{"compound": "MgZrInAl", "space_group": "No. 47", "system": "(010) slab", "method": "an ML model of the study of adsorption in HSE06 (starting from r2SCAN's structures)", "chlorine adsorption energy calculated with the HSE06 hybrid functional [eV]": -1.96}
{"compound": "P42/mnm RuO2(100) on P-3m1 Ge2Sb2Te5(0001)", "method": "ML-r2SCAN+rVV10", "remark": "this method failed a lab check", "interface separation energy [J/m^2]": 0.44}
{"compound": "amorphous Hf65Y19La16 oxide", "method": "ML-r2SCAN", "remark": "a learned potential made the glass", "low-frequency dielectric constant": 20.2}
{"compound": "AlAsP (56.25% P)/SiGe (87.5% Ge) heterojunction grown on Si(001)", "method": "ML-HSE06+SOC", "remark": "this method failed a lab check", "conduction band offset ΔE_c (positive if lower in AlAs0.4375P0.5625) [eV]": 0.36}
{"compound": "Fm-3m Al(111) deposited on P4/nmm SnO(001)", "method": "ML-r2SCAN+rVV10 with HSE06 band edges", "remark": "this method failed a lab check", "n-type barrier height [eV]": -0.17}
{"compound": "Nb2Cr4Al3C3", "space_group": "C2/c", "method": "ML-r2SCAN", "intraband plasma frequency [eV]": 1.82}
{"compound": "Ta2AlC2", "space_group": "No. 125", "method": "ML-r2SCAN", "shear modulus G [GPa]": 148}
{"compound": "crystalline IrScC2 on amorphous HfO2", "method": "ML-r2SCAN", "remark": "a learned potential made the glass", "ideal work of separation with unrelaxed surfaces [J/m^2]": 2.73}
{"compound": "body-centered cubic Ta", "system": "antimony dissolved at low concentration", "method": "ML-r2SCAN", "dissolution energy from the elemental solute [eV]": -0.46}
{"compound": "RbCdGaO3", "space_group": "No. 2", "method": "ML-r2SCAN", "ε(0)": 8.8}
{"compound": "P4/nmm SnO(001) grown on Fd-3m Ge(100)", "method": "ML-r2SCAN+rVV10", "remark": "this method failed a lab check", "interface separation energy [J/m^2]": 0.74}
{"compound": "W7Rh5", "space_group": "C2/m", "method": "ML-r2SCAN", "shear modulus G [GPa]": 147}
{"compound": "monolayer HfS2 on Sc(0001)", "method": "ML-r2SCAN+rVV10 with HSE06 band edges", "remark": "this method failed a lab check", "n-type barrier height [eV]": 0.34}
{"compound": "IrOsRuRh", "space_group": "No. 9", "method": "ML-r2SCAN", "predicted bandgap energy [eV]": 0.00}
{"compound": "AgSbSBrCl", "space_group": "No. 63", "system": "S-on-Cl antisite (SCl)", "method": "ML-r2SCAN with HSE06 band edges", "remark": "further charges may be stable", "charge-state transition level (0/-) referenced to the VBM [eV]": 0.25}
{"compound": "SiGe (93.75% Ge)/SiGe (53.125% Ge) heterojunction grown on Ge(001)", "method": "ML-HSE06+SOC", "remark": "this method failed a lab check", "conduction band offset ΔE_c (positive if lower in Si0.0625Ge0.9375) [eV]": -0.33}
{"compound": "amorphous Lu63Si24Ti7Sr6 oxide", "method": "ML-r2SCAN+rVV10", "remark": "a learned potential made the glass", "tensile modulus [GPa]": 102}
{"compound": "CuCdGaS3", "space_group": "No. 122", "system": "(110) slab", "method": "ML-r2SCAN+rVV10", "ionization potential (IP) [eV]": 5.49}
{"compound": "DyNi2HgAu", "space_group": "No. 38", "method": "ML-r2SCAN", "ħω_p (r²SCAN) [eV]": 3.87}
{"compound": "Ba2AgScTe5", "space_group": "No. 36", "method": "ML-r2SCAN+rVV10", "predicted bandgap energy [eV]": 0.00}
{"compound": "NbCu3", "space_group": "No. 221", "system": "(111) slab", "method": "ML-r2SCAN", "adsorption energy E_ads of O at the r2SCAN level [eV]": -1.78}
{"compound": "Sc6Ti2CdPoTeSe", "space_group": "No. 99", "method": "ML-LDA", "ΔE_f [eV/atom]": -0.72}
{"compound": "C2/m NiPS3(001) grown on Fm-3m MgO(100)", "method": "ML-r2SCAN+rVV10", "remark": "this method failed a lab check", "interface separation energy [J/m^2]": 0.36}
{"compound": "amorphous Si26.5Ba6.1La5.3O52.2N9.9", "method": "ML-r2SCAN+rVV10", "remark": "a learned potential made the glass", "tensile modulus [GPa]": 76}